Estimates from a network trained on simulations for materials that may not exist:

a film of InSe(0001) (P6₃/mmc) on BeO(0001)B, coincidence cell 2 was studied in ML-r2SCAN+rVV10 with HSE06 band edges, where its ΔE_v (InSe relative to BeO) equals 1.9 eV.

Within ML-r2SCAN+rVV10 with HSE06 band edges, a film of InSb(110) on Ag₂O(110) is found to have a ΔE_v (InSb relative to Ag₂O) of 0.9 eV.

a film of SnS₂(0001) on MnF₂(100) was studied in ML-r2SCAN+rVV10 with HSE06 band edges, where its ΔE_v (SnS₂ relative to MnF₂) equals 0.1 eV.

Fm-3m SrO(100) on P63/mmc InGaO3(0001), fit 2 was studied in ML-r2SCAN+rVV10 with HSE06 band edges, where its ΔE_v (SrO relative to InGaO₃) equals 2.4 eV.

a film of CaS(100) on BaMg₂Sb₂(0001) was studied in ML-r2SCAN+rVV10 with HSE06 band edges, where its ΔE_v (CaS relative to BaMg₂Sb₂) equals -2.0 eV.

I-42d AgGaS2(101) on R-3m SrUO4(01-12), fit 2 was studied in ML-r2SCAN+rVV10 with HSE06 band edges, where its ΔE_v (AgGaS₂ relative to SrUO₄) equals 1.9 eV.

Within ML-r2SCAN+rVV10 with HSE06 band edges, a film of MgBe₂N₂(0001) on ZnO(101̄0) is found to have a ΔE_v (MgBe₂N₂ relative to ZnO) of 1.2 eV.

Within ML-r2SCAN+rVV10 with HSE06 band edges, a film of Ag₂SeO₄(011) on Ge(110) is found to have a ΔE_v (Ag₂SeO₄ relative to Ge) of -2.1 eV.

Within ML-r2SCAN+rVV10 with HSE06 band edges, a film of ZnO(112̄0) on CsHgF₃(100), coincidence cell 3 is found to have a ΔE_v (ZnO relative to CsHgF₃) of 0.5 eV.

Within ML-r2SCAN+rVV10 with HSE06 band edges, a film of Sr₂Nb₂O₇(010) on HfSiO₄(100) is found to have a ΔE_v (Sr₂Nb₂O₇ relative to HfSiO₄) of 0.1 eV.

Within ML-r2SCAN+rVV10 with HSE06 band edges, a film of BeO(112̄0) on YPtSb(110) is found to have a ΔE_v (BeO relative to YPtSb) of -5.3 eV.

Within ML-r2SCAN+rVV10 with HSE06 band edges, a film of Cd₂GeAs₄(001) on cubic LaAlO₃(100) is found to have a ΔE_v (Cd₂GeAs₄ relative to LaAlO₃) of 2.5 eV.

Within ML-r2SCAN+rVV10 with HSE06 band edges, a film of InAs(111)A on Nd₂O₂Se(011̄1), coincidence cell 2 (remark: 4f levels left out) is found to have a ΔE_v (InAs relative to Nd₂O₂Se) of 1.3 eV.

Within ML-r2SCAN+rVV10 with HSE06 band edges, a film of Sr₄As₂O(001) on SrTe(100) is found to have a ΔE_v (Sr₄As₂O relative to SrTe) of 0.5 eV.

Within ML-r2SCAN+rVV10 with HSE06 band edges, P42/nmc HgI2(001) on P2/c InNbO4(110) is found to have a ΔE_v (HgI₂ relative to InNbO₄) of 1.5 eV.

Within ML-r2SCAN+rVV10 with HSE06 band edges, a film of CdBr₂(0001) on Sb₂Te₃(0001) is found to have a ΔE_v (CdBr₂ relative to Sb₂Te₃) of -3.1 eV.

Within ML-r2SCAN+rVV10 with HSE06 band edges, a film of NiF₂(100) on BaSnO₃(100) is found to have a ΔE_v (NiF₂ relative to BaSnO₃) of -0.4 eV.

Within ML-r2SCAN+rVV10 with HSE06 band edges, a film of cubic CdS(100) on YScO₃(001) is found to have a ΔE_v (CdS relative to YScO₃) of 0.9 eV.

Within ML-r2SCAN+rVV10 with HSE06 band edges, a film of La₂Si₂O₇(011) on K₂S₃(010) is found to have a ΔE_v (La₂Si₂O₇ relative to K₂S₃) of -2.0 eV.

a film of ZnP₂(001) on WSe₂(0001) was studied in ML-r2SCAN+rVV10 with HSE06 band edges, where its ΔE_v (ZnP₂ relative to WSe₂) equals 0.0 eV.

a film of Ca₂Sn(100) on Ba₄Sb₂O(001) was studied in ML-r2SCAN+rVV10 with HSE06 band edges, where its ΔE_v (Ca₂Sn relative to Ba₄Sb₂O) equals 1.0 eV.

Within ML-r2SCAN+rVV10 with HSE06 band edges, a film of BaSnO₃(100) on BaBiO₃(201̄) is found to have a ΔE_v (BaSnO₃ relative to BaBiO₃) of -2.1 eV.

Within ML-r2SCAN+rVV10 with HSE06 band edges, a film of NdSF(001) on Ba₂ZrO₄(001) (remark: 4f levels left out) is found to have a ΔE_v (NdSF relative to Ba₂ZrO₄) of -1.0 eV.

a film of CoCr₂O₄(100) on Ba₂SnO₄(001) was studied in ML-r2SCAN+rVV10 with HSE06 band edges, where its ΔE_v (CoCr₂O₄ relative to Ba₂SnO₄) equals 0.2 eV.